# Neural-network predictions for materials that may not exist (not calculations)

[ML-r2SCAN] B3 Li2 O9 Rb1 Sc2 (P2/c, No. 13): constant-volume specific heat (Cv, 298 K) = 0.745 J g⁻¹ K⁻¹
[ML-r2SCAN] Ir1 Li1 Ni1 Sr1 (R3m, No. 160): Poisson ratio (ν) = 0.312
[ML-HSE06] double perovskite strontium yttrium ruthenate: birefringence Δn = 0.017
[ML-r2SCAN] Cu2 Hf2 Ni1 Pt1 Sn2 (P-4m2, No. 115): spin-orbit-corrected cohesive energy E_coh = 4.91 eV per atom